Q: What does ML-evGW0 give for Zn2Cu4Ge6Te6Se2S5 (space group #8)?
A: The estimated band gap Eg is 0.78 eV.

Task: estimate the ML-hybrid DFT (HSE06) result for Ba2NdCu2TaO8 (space group P4/mmm) (remark: 4f levels left out).
Answer: estimated band gap Eg 2.52 eV

Q: What does ML-hybrid DFT (HSE06) give for C6H12Li2O12S2 (space group #2)?
A: The estimated band gap Eg is 4.50 eV.

Task: estimate the ML-hybrid DFT (HSE06) result for MnCu2F8 (space group #2).
Answer: estimated band gap Eg 2.76 eV

Q: What does ML-hybrid DFT (HSE06) give for C8H10Cl2O4Pb2 (space group #14)?
A: The estimated band gap Eg is 4.73 eV.

Task: estimate the ML-hybrid DFT (HSE06) result for Hg3GaRhO6 (space group #167).
Answer: estimated band gap Eg 2.07 eV

Q: What does ML-hybrid DFT (HSE06) give for Ag3In2AlTe6 (space group I-42d)?
A: The estimated band gap Eg is 1.26 eV.

Q: What does ML-hybrid DFT (HSE06) give for LiRhMgGe (space group F-43m)?
A: The estimated band gap Eg is 0.00 eV.